Compound & Symmetry & System & Functional & Total energy change on exchanging the positions of two nearby atoms [eV] \\
\hline
Ba$_2$CuO$_3$ & Immm, #71 & barium–copper anti-site defect pair, charge: 0 & ML-r2SCAN & 4.16 \\
NTi$_2$Zn MAX phase & - & titanium–zinc anti-site defect pair, charge: 0 & ML-r2SCAN & 3.03 \\
Al$_2$Ti & P6$_3$/mmc, #194 & aluminum–titanium anti-site defect pair, charge: 0 & ML-r2SCAN & 2.02 \\
Hf2(SN2)N2 & P-3m1 & S and N on each other's sites, charge: 0 & ML-r2SCAN & 3.76 \\
Ba$_7$O$_{24}$SrTi$_8$ & I4mm, #107 & barium–strontium anti-site defect pair, charge: 0 & ML-r2SCAN & -0.06 \\
C$_{10}$Re$_6$Tc$_3$W & P1, #1 & rhenium–carbon anti-site defect pair, charge: 0 & ML-r2SCAN & 5.34 \\
AuPd$_3$Si$_6$ & R$\bar{3}$m, #166 & gold–silicon anti-site defect pair, charge: 0 & ML-r2SCAN & 0.81 \\
Lu3AlO6 & Ia-3 & O and Al on each other's sites, charge: 0 & ML-r2SCAN & 7.78 \\